Q: What does ML-DFT (r2SCAN) give for Ag₃HfMg₂ (Cmmm)?
A: The elastic shear modulus is 33.6 GPa.

Q: What does ML-DFT (r2SCAN) give for a-Ga–P–Te (26 at.% Ga, 23 at.% P and 51 at.% Te) (remark: a learned potential made the glass)?
A: The static dielectric constant is 18.7.

Q: What does ML-DFT (r2SCAN) give for Cr₃Re₂Ta₃ (Immm)?
A: The plasma frequency ωp is 5.04 eV.

Task: estimate the ML-DFT (r2SCAN) result for NaO₃Si (I4₁/a).
Answer: ε∞ 2.35

Q: What does ML-DFT (r2SCAN) give for a-Mg-Al-Y-O-N (cation ratio Mg:Al:Y = 54:41:5, N/(N+O) = 0.13) (remark: a learned potential made the glass)?
A: The estimated gap with tail states is 2.93 eV.

Task: estimate the ML-DFT (r2SCAN) result for TlBe2(BO3)F2 (R-3c) (remark: without LO-TO splitting).
Answer: highest phonon wavenumber at q = 0 (without LO–TO splitting) 1311 cm^-1

Q: What does ML-r²SCAN with HSE06 band edges give for Ga on Al's site in Ga2AlP3 (Cmc21) (in the growth that favours it most) (remark: further charges may be stable)?
A: The defect formation energy E^f for a mid-gap Fermi level is -0.05 eV.

Q: What does ML-DFT (r2SCAN) give for N₉P (P3̄)?
A: The r2SCAN-calculated ε_inf is 2.54.

Q: What does ML-r²SCAN+rVV10 give for Pnma FeB(210) covered by I4/mmm NbPd₃(101) (remark: this method failed a lab check)?
A: The separation work is 4.39 J/m².

Task: estimate the ML-r²SCAN with HSE06's shift result for a-Ge–As–S (28 at.% Ge, 41 at.% As and 31 at.% S) (remark: a learned potential made the glass; this method failed a lab check).
Answer: estimated optical band gap Eg from the Tauc plot 1.06 eV

Task: estimate the ML-r²SCAN+rVV10 with HSE06 band edges result for 1L MoSi₂N₄ contacted by Co(0001) (remark: this method failed a lab check).
Answer: electron barrier height 0.40 eV

Q: What does ML-r²SCAN with HSE06 band edges give for a Sb dopant on a Sn site in Ag₂GeS₄Sn (Pmn2₁) (remark: further charges may be stable)?
A: The trap level Et − Ev (1+/0) is 1.40 eV.

Q: What does ML-HSE06+D3 give for AgP₂Te₆Y (P3̄1c)?
A: The formation energy from the elements is -0.38 eV atom⁻¹.

Q: What does ML-DD-RSH-CAM give for a Sm self-interstitial in O₉Sc₂Sm₄ (P2₁/c) (remark: further charges may be stable; 4f levels left out)?
A: The trap level Et − Ev (1+/0) is 5.78 eV.

Q: What does ML-DFT (r2SCAN) give for Ca₂GeS₄ (I4̄2m) (T = 300 K)?
A: The lattice thermal conductivity κl in the absence of isotopic disorder is 1.13 W/mK.

Task: estimate the ML model of a dielectric-dependent hybrid + spin-orbit coupling result for the PbTiO₃/K₀.₅Ag₀.₅TaO₃ interface, coherently strained to (001)-oriented SrTiO₃ (remark: this method failed a lab check).
Answer: conduction band discontinuity ΔEc (positive if higher in the second layer) 0.24 eV